Estimates, from a fitted model

# ML-estimated energy gap [electron-volts]; ML-estimated Debye temperature Θ_D [kelvin]; ML-estimated bulk modulus [gigapascals]; ML-estimated thermal conductivity [W/(m K)]
O1.9S0.1Te, 3.51 240 47.5 1.6
MgSr₃Te₄, 3.04 207 37.7 2.0
zinc titanium nitride, 2.49 509 155 10
MoO₂.₇Br₀.₃, 1.94 315 48.3 4.1
HgBr₀.₉₄I₀.₀₆, 2.56 106 16.6 0.42
Tl2Bi2OsBr12, 1.63 108 14.2 0.36
Ca9DyN7, 2.12 445 82 2.8
Cd₀.₉Mg₀.₁Te, 1.71 159 41.0 2.1
LiSn₂ICl₈, 2.95 151 12.2 0.64
Hg0.3Ca0.7O, 3.55 356 100 4.1
Nb0.155Sn0.83N0.1O1.9, 3.58 488 177 5.8
ZnAl₀.₉₅Ga₀.₀₅AsS, 2.54 349 75 6.4
TeCl₂O₇, 4.46 207 15.3 2.2
Bi2SBr2O11, 3.92 238 42.0 1.0
Cs2BaSnSe4, 2.58 136 17.9 0.58
Ag₂MnGeS₃.₈₈Se₀.₁₂, 2.28 227 59 0.55
Nd₀.₂Ca₀.₈ClO₃, 6.56 324 42.1 1.7
Cu4As2Br3, 1.71 189 35.9 0.8
Y3AgGeSe7, 1.90 237 60 0.8
K₆.₉₅Rb₀.₀₅VP₄, 1.08 225 21.0 1.2
La₁.₂Fe₀.₈C₂O₇, 3.30 425 104 2.9
Al₁.₆₈Fe₀.₃₂O₃, 3.43 836 223 9
CeO₁.₄₂S₀.₅₈, 2.42 379 121 4.0
Fe₀.₂₇Zn₀.₇₃O (No. 225), 2.59 469 173 5.4